About these data: all values are estimated by a machine-learned model of the named method and are neither calculated nor measured. Some random noise has been added.

For the first-neighbour pair formed by Zr on the Ge sublattice and an interstitial H atom in SiGe (F-43m), the estimated HSE06 neutral binding energy (referenced to the two isolated neutral defects, positive if pairing is favoured) is 1.6 eV.
As for the nearest-neighbour configuration of a single W interstitial and interstitial O in SiGe, ordered as zinc blende (the real alloy is random), the complex binding energy (sum of the two neutral formation energies minus that of the neutral pair) with estimated HSE06 comes out at 0.39 eV.
At the estimated HSE06 level, the neutral complex binding energy for Hf on the Si sublattice paired with the Nb_Si substitutional defect at nearest-neighbour distance in SiGe, ordered as zinc blende (the real alloy is random) is 0.54 eV.
Method: estimated HSE06; property: binding energy (drop in energy from two distant neutral defects to one neutral pair); structure: the nearest-neighbour configuration of Re on the Ge sublattice and one Cr atom in an interstitial position in SiGe (F-43m); value: 1.6 eV.
